Estimates, from a fitted model

# ML-estimated incompressibility [GPa]; ML-estimated room-temperature thermal conductivity [W m⁻¹ K⁻¹]; ML-estimated Debye temperature [kelvins]
Zn0.64Pt0.36Se = 61, 2.50, 230
Fe85P15 = 154, 12.8, 390
rhombohedral Sc4O3 [R-3m] = 148, 14.6, 600
WBr2O2 = 27.9, 1.93, 190
Mg0.25V0.75Yb2S4 = 75, 1.57, 280
NdY = 37.0, 11.7, 180
CuCl2O6 = 18.8, 1.92, 240
InAu2 = 103, 42.4, 160